Properties predicted by machine learning for real and hypothetical materials.

Task: estimate the ML-r2SCAN meta-GGA result for the strontium copper ruthenium oxide Sr6CuRu2O12 in C2/m, monoclinic.
Answer: shear modulus 59 GPa

Task: estimate the ML-r2SCAN meta-GGA result for intermetallic MgTiNi4Al2 in P4/mmm, tetragonal.
Answer: shear modulus 74 GPa